Approximate values from a learned model for real and hypothetical materials (not simulated directly).

Calculations on Er2Pd2Pb in P4/mbm with ML-r2SCAN meta-GGA yield a bulk modulus B of 96 GPa.
Calculations on Ba6Ti8N7 in R-3m with ML-r2SCAN meta-GGA yield a bulk modulus B of 48.0 GPa.